Learned estimates of DFT results for real and hypothetical materials (not calculations).

With ML-DFT-r2SCAN, we obtain for RuAlGa2 intermetallic (#4) a net magnetic moment μ of 0.000 μB/atom. With ML-DFT-r2SCAN, we obtain for the V_Au^{0} defect in strontium gold carbide Sr2AuC (#63) (under gold-rich conditions) a total moment difference (final − initial) of -0.01 μB.